Neural-network predictions:

Compound & Functional & Remark & Young's modulus [GPa] \\
\hline
amorphous Ge26As15Te59 & ML-r2SCAN+rVV10 & a learned potential made the glass & 21.5 \\
melt-quenched amorphous (ZnO)₀.₃₅₅(SnO₂)₀.₃₃₃(MgO)₀.₂₃₇(In₂O₃)₀.₀₇₅ & ML-r2SCAN+rVV10 & a learned potential made the glass & 116 \\